At the ML model of the study of adsorption in HSE06+D4 (starting from r2SCAN's structures) level, the (001) surface of ZrRh2 (space group Pnma) shows an energy of adsorption of hydrogen from D4-corrected HSE06 of -1.01 eV.
At the ML model of the study of adsorption in HSE06+D4 (starting from r2SCAN's structures) level, the (110) surface of YNiCs (space group P213) shows an energy of adsorption of sulfur from D4-corrected HSE06 of -3.01 eV.
According to ML-RPBE, the (301) surface plane of GaNi4Pt4 (space group I4/mmm, #139) has a RPBE adsorption energy of H of -0.43 eV.
At the ML-DFT-r2SCAN level, the (11-20) surface of Sr3Pd8In (space group R3m) shows an E_ads of OOH (r2SCAN) of 2.02 eV.
According to an ML model of the study of adsorption in HSE06 (starting from r2SCAN's structures), the (001) surface of Ti2VCu2 (space group I4/mmm) has a HSE06 ΔE_ads(N) of -3.01 eV.
At the ML-RPBE level, the (001) surface of TiAlSb (space group I4/mmm) shows a RPBE adsorption energy of H of 0.26 eV.
According to an ML model of the study of adsorption in HSE06 (starting from r2SCAN's structures), the (001) surface of TiTa4Fe3 (space group Pmmm) has a HSE06 ΔE_ads(H) of -1.07 eV.
According to an ML model of the study of adsorption in HSE06 (starting from r2SCAN's structures), the (010) surface of PbWO4 (space group Pnna) has a HSE06 ΔE_ads(H) of 0.38 eV.
At the ML-RPBE level, the (001) surface of TaFePd6 (space group P4/mmm) shows an E_ads of OH (RPBE) of -0.40 eV.
At the ML-RPBE level, the (20-1) surface plane of Ge2NiSr2 (space group C2/m, #12) shows an E_ads of CH3 (RPBE) of 0.67 eV.
According to ML-DFT-r2SCAN, the (111) surface plane of BInZr3 (space group Pm-3m, #221) has an E_ads of CH3 (r2SCAN) of -0.61 eV.
At the ML-DFT-r2SCAN level, the (31-2) surface plane of GeNi3P (space group Cm, #8) shows a H adsorption energy (r2SCAN) of -0.50 eV.
According to ML-BEEF-vdW, on RPBE's structures, the (01-11) surface plane of AlBiMg2Te2 (space group P3m1, #156) has an E_ads(O) from BEEF-vdW of -0.78 eV.
At the ML-RPBE level, the (10-11) surface plane of La3Pt5Sn4Te6 (space group P6/mmm, #191) shows a RPBE adsorption energy of N of 0.76 eV.
At the ML-RPBE level, the (130) surface plane of InNZr2 (space group Cmcm, #63) shows a RPBE adsorption energy of H of -0.66 eV.
According to ML-DFT-r2SCAN, the (010) surface plane of C3Ge5Se9Sr (space group Cm, #8) has a H adsorption energy (r2SCAN) of 0.12 eV.
At the ML model of the study of adsorption in HSE06 (starting from r2SCAN's structures) level, the (10-10) surface plane of AgCr6Ga (space group P-6m2, #187) shows a HSE06 ΔE_ads(H) of -0.72 eV.
According to ML-DFT-r2SCAN, the (0001) surface of CrCu8Ni4Sb (space group R-3m) has a H adsorption energy (r2SCAN) of -0.33 eV.
At the ML-DFT-r2SCAN level, the (113) surface plane of FeInNb2 (space group P4/mmm, #123) shows an E_ads of H2O (r2SCAN) of -0.82 eV.
At the ML-RPBE level, the (100) surface plane of In5Sc6Zr (space group Immm, #71) shows a RPBE adsorption energy of S of -3.40 eV.
At the ML-DFT-r2SCAN level, the (101) surface plane of Cu2Ga2OTe3 (space group C2, #5) shows an E_ads of CH3 (r2SCAN) of 0.43 eV.
At the ML-RPBE level, the (10-11) surface plane of Al4AuGe2Sc (space group R-3m, #166) shows a RPBE adsorption energy of O of -1.35 eV.
At the ML-DFT-r2SCAN level, the (100) surface plane of GeInSe (space group C2/m, #12) shows a H adsorption energy (r2SCAN) of 1.23 eV.
At the ML-DFT-r2SCAN level, the (201) surface plane of Al4CoPdZn2 (space group Pmmm, #47) shows a F adsorption energy (r2SCAN) of -1.58 eV.
At the ML model of the study of adsorption in HSE06+D4 (starting from r2SCAN's structures) level, the (112) surface plane of CuNbPt2 (space group I4/mmm, #139) shows an energy of adsorption of hydrogen from D4-corrected HSE06 of -0.64 eV.
According to an ML model of the study of adsorption in HSE06+D4 (starting from r2SCAN's structures), the (110) surface plane of NbRu2Zn (space group Fm-3m, #225) has an energy of adsorption of hydrogen from D4-corrected HSE06 of -1.16 eV.
At the ML-DFT-r2SCAN level, the (211) surface plane of CePd3S4 (space group Pm-3n, #223) shows an E_ads of CO (r2SCAN) of -1.23 eV.
According to an ML model of the study of adsorption in HSE06+D4 (starting from r2SCAN's structures), the (11-20) surface of RuC (space group P63mc) has an energy of adsorption of hydrogen from D4-corrected HSE06 of -0.85 eV.
According to ML-RPBE, the (100) surface plane of Mo64Y (space group P-43m, #215) has a RPBE adsorption energy of N of -1.71 eV.
According to an ML model of the study of adsorption in HSE06 (starting from r2SCAN's structures), the (110) surface plane of O4SbY (space group P21/c, #14) has an adsorption energy E_ads of OH calculated with the HSE06 hybrid functional of 1.25 eV.
At the ML model of the study of adsorption in HSE06+D4 (starting from r2SCAN's structures) level, the (211) surface plane of MoN16Sc15 (space group Im-3m, #229) shows an energy of adsorption of oxygen from D4-corrected HSE06 of -1.52 eV.
At the ML-RPBE level, the (110) surface of CoAg2Cd (space group Fm-3m) shows a RPBE adsorption energy of C of 2.89 eV.